Surrogate-model predictions

α-quartz SiO2, C_Si-Cr_i pair by ML-estimated HSE06 => pair binding energy for a Fermi level at the conduction band's bottom 2.39 eV
monoclinic HfO2 in P21/c, Si substituting for Hf beside Na on the Hf site by estimated HSE06 => association energy for Na_Hf(+1) + Si_Hf(0) → Na_Hf–Si_Hf(+1) 1.44 eV